Al1 Lu2 Ni1 O6 [P2₁/c, No. 14]; ML-r²SCAN+U shifted to the HSE06 gap; estimated absorption edge offset above E_g: 0.15 eV
ordered Sr₀.₅Ca₀.₅AlBiO₄ [Cmcm, No. 63]; ML-r²SCAN shifted to the HSE06 gap; threshold energy for direct absorption of 1 per micrometer: 4.0 eV